Values estimated by a neural network for known or invented materials.

When the (1 0 0) surface of Tl3Ga5O12 (thallium gallium oxide) in Cm, monoclinic (from the bulk band edges) is calculated with ML-HSE06 hybrid DFT, the IP is 7.81 eV. We ran ML-HSE06 hybrid DFT on the (2 1 1) surface of Ni2Ga2O5 (nickel gallium oxide) in I212121, orthorhombic (from the bulk band edges) and found that its IP is 6.84 eV. We ran ML-HSE06 hybrid DFT on the (021) surface of Zn3SeS2 in Cc (from the bulk band edges) and found that its IP is 6.57 eV. When the (0 0 1) surface of Hg4Sb3Te4AsS12 in P2/m, monoclinic (from the bulk band edges) is calculated with ML-HSE06 hybrid DFT, the IP is 5.78 eV. We ran ML-HSE06 hybrid DFT on the (0 1 0) surface of Mg2CdTeSe2 in Cmc21, orthorhombic (from the bulk band edges) and found that its IP is 6.57 eV. When the (100) surface of B2SeS2 in I41md (from the bulk band edges) is calculated with ML-r²SCAN+rVV10, the IP is 6.00 eV. We ran ML-r²SCAN+U on the (11-20) surface of Ba3CrNiO7 in P63/mmc (from the bulk band edges) and found that its IP is 3.87 eV. We ran ML-r²SCAN+rVV10 on the (0 0 1) surface of ordered Ba0.8Ca0.2Te in I4/mmm, tetragonal (from the bulk band edges) and found that its IP is 4.49 eV. We ran ML-HSE06 hybrid DFT on the (0 1 2) surface of SrB2Se4 in P-1, triclinic (from the bulk band edges) and found that its IP is 5.89 eV. We ran ML-HSE06 hybrid DFT on the (10-11) surface of BaZr(BO3)2 in R-3, rhombohedral (from the bulk band edges) and found that its IP is 7.71 eV. When the (30-1) surface of Ba2MgSi2O7 in C2/c (from the bulk band edges) is calculated with ML-HSE06 hybrid DFT, the IP is 7.43 eV. We ran ML-HSE06 hybrid DFT on the (0 0 1) surface of K2MnP2S6 in P21/c, monoclinic (from the bulk band edges) and found that its IP is 5.81 eV. When the (10-11) surface of C21H15BiO6 in R3, rhombohedral (from the bulk band edges) is calculated with ML-r²SCAN+rVV10, the IP is 6.12 eV. We ran ML-r²SCAN+U on the (1 0 1) surface of La2Mn2O5 (lanthanum manganese oxide) in Cc, monoclinic (from the bulk band edges) and found that its IP is 3.78 eV. We ran ML-HSE06 hybrid DFT on the (0 0 1) surface of CdMnGeO4 in Imma, orthorhombic (from the bulk band edges) and found that its IP is 5.64 eV. We ran ML-HSE06 hybrid DFT on the (110) surface of Cs2CdCl4 in I4/mmm (from the bulk band edges) and found that its IP is 7.84 eV.